Estimates, from a fitted model

yeah DyRhGe$_2$ has an ML-estimated resistivity of 79 μΩ cm
The tabulated ML-estimated electrical resistivity of Ti3Ge is 127 μΩ cm.